Surrogate-model predictions

Within surrogate HSE06, the Sc_Hf-F_i pair in ferroelectric orthorhombic HfO2 is found to have a stabilization energy of the pair in Sc_Hf(-1) + F_i(-1) → Sc_Hf–F_i(-2) of 0.03 eV.